Estimated by a model fitted to DFT

With ML-r2SCAN, we obtain for Ni_int, q = +2 in SiC (P63mc) (4H) a migration barrier of 2.27 eV. With ML-HSE06, we obtain for Lu occupying one Hf site paired with N at a site normally held by O at nearest-neighbour distance in monoclinic HfO2 (remark: shallow levels aren't counted) a transition level above valence band (+4/+3) of 0.73 eV. With ML-HSE06, we obtain for the nearest-neighbour pair of Al substituting for B and Hf substituting for B in hexagonal BN a binding energy (positive if they attract) (between neutral defects) of 0.66 eV. Calculations on interstitially diffusing Zr in the +4 charge state in Cu2O (Pn-3m) (cuprite) with ML-predicted HSE06 yield a hopping barrier for long-range diffusion of 1.11 eV. With surrogate HSE06, we obtain for In on W's site next to Na on W's site in bulk 2H-WS2 a fixed-charge binding energy for In_W(-1) + Na_W(-1) + 2 h⁺ → In_W–Na_W(0) of 0.69 eV. Calculations on interstitial Be and Ga on the Si sublattice on neighbouring sites in zinc-blende SiGe (F-43m) (an ordered alloy) with surrogate HSE06 yield a binding energy (positive if they attract) (Ga_Si(-1) + Be_i(+2) → Ga_Si–Be_i(+1)) of 0.89 eV. With estimated HSE06, we obtain for the nearest-neighbour pair of an extra Ga atom between lattice sites and one Li atom in an interstitial position in wurtzite GaN a binding energy (attraction positive) for Ga_i(+1) + Li_i(+1) + 2 e⁻ → Ga_i–Li_i(0) of 0.39 eV. Calculations on a nearest-neighbor pair of a Na_i interstitial and a K_i interstitial in low quartz (SiO2) with ML-HSE06 (remark: shallow levels aren't counted) yield a transition level for +2/0 relative to the VBM of 5.13 eV. Calculations on Ga at a site normally held by Zn and one Zn atom in place of a host O atom on neighbouring sites in wurtzite ZnO with ML-estimated HSE06 yield a charge-conserving binding energy for Ga_Zn(+1) + Zn_O(+4) → Ga_Zn–Zn_O(+5) of -1.51 eV. Calculations on the Na_i defect immediately neighbouring a single Fe interstitial in bulk 2H-MoS2 with ML-estimated HSE06 yield a binding energy (positive if they attract) (Fe_i(0) + Na_i(+1) → Fe_i–Na_i(+1)) of 0.07 eV. Calculations on a nearest-neighbor pair of substitutional sodium on the yttrium sublattice and iron replacing an yttrium atom in bixbyite Y2O3 with ML-estimated HSE06 yield a binding energy with pair and constituents neutral of 1.02 eV. Calculations on a nearest-neighbor pair of interstitial H and Ag in place of one Ga atom in beta-Ga2O3 (C2/m) with ML-predicted HSE06 yield a binding energy (positive if they attract) (Ag_Ga(-2) + H_i(+1) → Ag_Ga–H_i(-1)) of 1.37 eV. With ML-estimated HSE06, we obtain for interstitial As [+3] in ZrSiO4 (zircon-type) a hopping barrier for long-range diffusion of 1.32 eV. Calculations on Sr on the Zr site paired with interstitial Fe in monoclinic ZrO2 with surrogate HSE06 yield a pair binding energy at total charge -1 of 0.74 eV. With ML-estimated r2SCAN, we obtain for the +1 state of interstitially diffusing Cr in BeO (wurtzite) a migration barrier of 1.38 eV. With ML-predicted HSE06, we obtain for the Cl interstitial with substitutional Al on the C site as its nearest neighbour in cubic diamond (C) (remark: shallow levels aren't counted) a (0/-1) level measured from the valence band maximum of 4.22 eV. Calculations on the Ga_Si-Ta_Si complex in zircon-type HfSiO4 with ML-predicted HSE06 (remark: shallow levels aren't counted) yield a E(0/-1) − E_VBM of 5.89 eV. With ML-predicted HSE06, we obtain for the nearest-neighbour configuration of Fe on the Al sublattice and one Se atom in place of a host O atom in alpha-Al2O3 (R-3c) (remark: shallow levels aren't counted) a transition level above valence band (0/-1) of 4.37 eV. Calculations on a complex of As substituting for Ga and a Nb atom occupying a Ga site in zinc-blende GaP with ML-estimated HSE06 yield a binding energy (positive if they attract) (As_Ga(+2) + Nb_Ga(+1) → As_Ga–Nb_Ga(+3)) of -0.52 eV. With ML-predicted HSE06, we obtain for P at a site normally held by F as a nearest neighbour of O occupying one F site in α-CaF2 a neutral binding energy of 2.05 eV. With ML-HSE06, we obtain for Ca substituting for Ga paired with Hf in place of one Ga atom in zinc-blende GaAs (F-43m) a binding energy for all-neutral constituents of 1.66 eV. With ML-estimated HSE06, we obtain for interstitial Cl beside Ti in place of one In atom in bixbyite In2O3 an energy gain upon Ti_In(+1) + Cl_i(+1) → Ti_In–Cl_i(+2) of -0.06 eV. With ML-estimated HSE06, we obtain for B_Si bound to a nearest-neighbour Si vacancy carrying total charge +1 in silicon a rate-limiting migration barrier of 2.21 eV. With estimated HSE06, we obtain for substitutional La on the Al site directly beside the Ga_Al substitutional defect in wurtzite AlN (remark: shallow levels aren't counted) a (+1/0) level measured from the valence band maximum of 0.57 eV.